Task: estimate the ML-DFT-r2SCAN result for Zr2NbC3 (space group Immm).
Answer: electrical resistivity at 300 K 20.7 μΩ-cm

Q: What does ML-PBEsol+SOC give for Al3AuCa (space group I4mm)?
A: The electrical resistivity at 300 K is 11.4 μΩ-cm.

Task: estimate the ML-DFT-r2SCAN result for Bi3Zr4 (space group C2/m).
Answer: electrical resistivity at 300 K 84 μΩ-cm

Task: estimate the ML-DFT-r2SCAN result for Mn3Si3Ir5Ru9 (space group P-3m1).
Answer: electrical resistivity at 300 K 42.4 μΩ-cm

Task: estimate the ML-DFT-r2SCAN result for Al9Sr5 (space group R-3m).
Answer: electrical resistivity at 300 K 41.8 μΩ-cm

Task: estimate the ML-DFT-r2SCAN result for Sr6Mg23 (space group Fm-3m).
Answer: electrical resistivity at 300 K 48 μΩ-cm

Q: What does ML-DFT-r2SCAN give for V3Sb (space group Pm-3n)?
A: The electrical resistivity at 300 K is 94 μΩ-cm.

Q: What does ML-DFT-PBEsol give for Al6Mg2B8C3N (space group Pmmm)?
A: The electrical resistivity at 300 K is 12.8 μΩ-cm.

Q: What does ML-DFT-r2SCAN give for BaY4GeP6Pt9 (space group Imm2)?
A: The electrical resistivity at 300 K is 72 μΩ-cm.

Q: What does ML-DFT-r2SCAN give for PdCu8Ga (space group C222)?
A: The electrical resistivity at 300 K is 4.8 μΩ-cm.

Q: What does ML-DFT-r2SCAN give for OPt2 (space group Cmcm)?
A: The electrical resistivity at 300 K is 22.2 μΩ-cm.

Q: What does ML-PBEsol+SOC give for Y6Zr7InSi9 (space group Pnma)?
A: The electrical resistivity at 300 K is 157 μΩ-cm.